Estimated by a model fitted to DFT

Formula, Space group, Case, Functional, Result
2H-MoS2, P63/mmc, F on S's site next to Hf on Mo's site, estimated HSE06, binding energy (positive if they attract) (F_S(0) + Hf_Mo(-1) → F_S–Hf_Mo(-1)) 1.6 eV
α-Al2O3, -, Y on the Al site beside In substituting for Al, surrogate HSE06, charge-neutral pair binding energy 0.05 eV
"crystalline InGaZnO4, with Ga and Zn ordered in rows", -, single Mn atom replacing Ga and Mg at a site normally held by Ga on neighbouring sites, ML-predicted HSE06, equilibrium binding energy at the conduction band's bottom 0.07 eV
C, Fd-3m, nitrogen atom occupying a carbon site paired with a fluorine interstitial, ML-predicted HSE06, binding energy of the pair in charge state -1 1.06 eV